Q: What does ML-r2SCAN+rVV10 give for amorphous In37Sb32Ge18B13 oxide (remark: a learned potential made the glass)?
A: The Young's modulus of elasticity is 88 GPa.

Q: What does ML-r2SCAN+rVV10 give for amorphous Ti73Si11Bi9Y7 oxide (remark: a learned potential made the glass)?
A: The Young's modulus of elasticity is 108 GPa.

Task: estimate the ML-r2SCAN+rVV10 result for amorphous Ga82Zr10Si8 oxynitride with 50% N (remark: a learned potential made the glass).
Answer: Young's modulus of elasticity 138 GPa

Q: What does ML-r2SCAN+rVV10 give for a-Ga₀.₅₈Mg₀.₂₃Lu₀.₁₉O₁.₃₉ (remark: a learned potential made the glass)?
A: The Young's modulus of elasticity is 113 GPa.

Q: What does ML-r2SCAN+rVV10 give for a-S-Sn-P (20 at.% Sn and 10 at.% P, balance S) (remark: a learned potential made the glass)?
A: The Young's modulus of elasticity is 20 GPa.

Task: estimate the ML-r2SCAN+rVV10 result for a-W₀.₇₃B₀.₁₇Sr₀.₁O₂.₅₄ (remark: a learned potential made the glass).
Answer: Young's modulus of elasticity 36 GPa

Q: What does ML-r2SCAN+rVV10 give for a-Ga₀.₀₈Si₀.₂₄Te₀.₆₈ (remark: a learned potential made the glass)?
A: The Young's modulus of elasticity is 18 GPa.

Q: What does ML-r2SCAN+rVV10 give for amorphous Sn60P31Se9 oxide (remark: a learned potential made the glass)?
A: The Young's modulus of elasticity is 78 GPa.

Task: estimate the ML-r²SCAN result for a-Mo₀.₆Si₀.₁₁B₀.₂₉ (remark: a learned potential made the glass; the modulus is about 15% above a fully relaxed glass's).
Answer: Young's modulus of elasticity 244 GPa

Q: What does ML-r²SCAN give for amorphous Co₀.₇₆Ta₀.₂₄ alloy (remark: a learned potential made the glass; the modulus is about 15% above a fully relaxed glass's)?
A: The Young's modulus of elasticity is 171 GPa.

Task: estimate the ML-r2SCAN+rVV10 result for amorphous Ga₀.₉₇Sn₀.₀₃ alloy (remark: a learned potential made the glass).
Answer: Young's modulus of elasticity 63 GPa

Task: estimate the ML-r2SCAN+rVV10 result for amorphous Hf68Ni24Si8 oxide (remark: a learned potential made the glass).
Answer: Young's modulus of elasticity 136 GPa